Surrogate-model predictions

- θ-Al2O3, extra Fe atom between lattice sites immediately neighbouring N substituting for O: ML-estimated HSE06 (remark: shallow levels aren't counted) +2/+1 charge-state transition energy above the VBM 1.75 eV
- tetragonal SrTiO3, complex of one In atom in place of a host Sr atom and substitutional C on the O site at nearest-neighbour separation: estimated HSE06 (remark: shallow levels aren't counted) transition level for +7/+5 relative to the VBM 1.75 eV
- β-Ga2O3, Ba on Ga's site next to interstitial Ga: estimated HSE06 (remark: shallow levels aren't counted) +3/+2 level, VBM-referenced 0.26 eV
- wurtzite BeO [P63mc], nearest-neighbor pair of zirconium on the beryllium site and a cadmium atom occupying a beryllium site: estimated HSE06 (remark: shallow levels aren't counted) E(+1/0) − E_VBM 6.03 eV